Estimated by a model fitted to DFT

Formula & Theory & Work of separation [J/m²] \\
\hline
cubic Ir$_{3}$Ge$_{7}$(100)/orthorhombic ZrSi(010) & ML-predicted r²SCAN+rVV10 & 2.2 \\